Machine-learning estimates, not calculations

We ran surrogate r²SCAN+rVV10 on CoSn$_{2}$(101) [I4/mcm] grown on NiS(11-20) [R3m] and found that its work of separation is 1.28 J m⁻².

We ran surrogate r²SCAN+rVV10 on RbHoO$_{2}$(0001) [R-3m] grown on MoSe$_{2}$(0001) [P6$_{3}$/mmc] and found that its work of separation is 0.34 J m⁻².